The following values are all machine-learning estimates of the named functional's results, rather than calculations or measurements. Some random noise has been added.

We report the surrogate r2SCAN segregation energy (dopant energy at the best interface site minus that inside the semiconductor) for the Cu_i defect at the interface that Si(001) forms with WC (WC type) (remark: an idealized interface) as -0.93 eV.
The predicted defect-defect binding energy for substitutional Ta on the Ga site and a single Ni atom replacing Ga side by side in InGaAs2 (remark: all defects neutral), using surrogate HSE06, is 0.5 eV.
Q: What is the surrogate HSE06 pair binding strength (energy by which the neutral pair lies below its separate neutral constituents) for the S_O substitutional defect as a nearest neighbour of Fe at an interstitial site in anatase TiO2? A: 0.1 eV.
What does surrogate HSE06 give for the neutral complex binding energy of the nearest-neighbour configuration of In on the Zn sublattice and Br occupying one Se site in zinc-blende ZnSe? about 0.9 eV.
The surrogate r2SCAN dopant segregation energy for the Mo interstitial at an interface site in the ZrGe/SiGe(110) stack (remark: an idealized interface) is about -1.87 eV.
When the Ag(111)/Al-ended 211 MAX-type Ti2AlC(0001) boundary decorated with S impurities at 1.2e15 cm⁻² (remark: not checked against measurements) is treated with surrogate r2SCAN, the work of adhesion (energy per area to part the interface into relaxed surfaces, leaving the impurity where the energy is lower) is about 0.87 J/m2.
The surrogate HSE06 prediction for the neutral-pair binding energy of the Pd interstitial in the first coordination shell of an interstitial Sc atom in AlN is 2.4 eV.
According to surrogate r2SCAN, the segregation energy (dopant energy at the best interface site minus that inside the semiconductor) for the B-on-Si substitution at the junction of BaGe6 and Si(110) (remark: an idealized interface) equals -0.5 eV.
For the binding energy (cost of moving the two defects far apart, all species neutral) of a pair of adjacent defects in rutile SnO2 comprising a single N atom replacing O and one Ag atom in an interstitial position, surrogate HSE06 yields about 2.7 eV.
The neutral-state binding energy that surrogate HSE06 assigns to the S interstitial trapped at an empty Cu lattice site in cuprite Cu2O is 1.2 eV.
Next is a monovacancy with three In and one Se substituted in its first shell in Ge (Fd-3m), where surrogate HSE06 puts the total complex binding energy (summed formation energies of the neutral constituents minus that of the neutral cluster) at 5.1 eV.
Within the surrogate r2SCAN approximation, the relaxed work of separation (impurity left on the energetically preferred surface) for the In(101)/TiSi(001) (FeB structure) stack with Cl at a coverage of 0.83 ML between the layers (remark: not checked against measurements) takes the value about 0.36 J/m².
According to surrogate r2SCAN, the relaxed separation work for an overlayer of Au(001) on NaF(001) (rock salt structure) with an amount of C equivalent to 0.92 ML at the buried interface (remark: not checked against measurements) equals about 0.1 J/m2.
Entry for substitutional Se on the O site directly beside one Fe atom in an interstitial position in Hf0.5Zr0.5O2 in hafnia's polar orthorhombic form, with Hf and Zr in alternate (001) planes (remark: all defects neutral): surrogate HSE06 binding energy = 0.4 eV.
Surrogate r2SCAN | interstitial W located at the Si(001)/WGe2 boundary (remark: an idealized interface) | best-site segregation energy | about -3.0 eV
